Surrogate-model predictions

ML-predicted r²SCAN gives interstitial As (As_i) diffusion in 4H-SiC (q=-1) a migration barrier of 1.7 eV.
ML-estimated r²SCAN gives interstitial Fe (Fe_i) diffusion in monoclinic ZrO2 (q=+1) a migration barrier of 2.72 eV.